At the ML-r2SCAN meta-GGA level, Ru2Pd2Mg2GdNa [P1, #1] shows a mean sound speed of 2.4 km/s.
According to ML-r2SCAN+rVV10, Pt3CrTe8 [Imm2, #44] has a mean sound speed of 1.8 km/s.
According to ML-r2SCAN meta-GGA, Hg2Ga3Pb3SbO14 [Pm, #6] has a mean sound speed of 2.6 km/s.
At the ML-r2SCAN+U level, Ca2S3O12 [R-3, #148] shows a mean sound speed of 2.9 km/s.
At the ML-r2SCAN meta-GGA level, ZrHf3O6 [Cmm2, #35] shows a mean sound speed of 3.9 km/s.
According to ML-r2SCAN meta-GGA, SnFe2Ti2 [Cmmm, #65] has a mean sound speed of 3.0 km/s.
At the ML-r2SCAN meta-GGA level, CuNi2As [Fm-3m, #225] shows a mean sound speed of 2.0 km/s.
At the ML-r2SCAN meta-GGA level, NiIn2Cr3Se8 [R3m] shows a mean sound speed of 2.4 km/s.
At the ML-r2SCAN meta-GGA level, ZrNi4Ru [P4/mbm] shows a mean sound speed of 3.6 km/s.
According to ML-r2SCAN meta-GGA, Sr3ZnIr2O9 [P63/mmc] has a mean sound speed of 2.8 km/s.
At the ML-r2SCAN meta-GGA level, SnMgCa2 [P63/mmc, #194] shows a mean sound speed of 3.1 km/s.
At the ML-r2SCAN meta-GGA level, La2PtGa7 [P4mm] shows a mean sound speed of 2.5 km/s.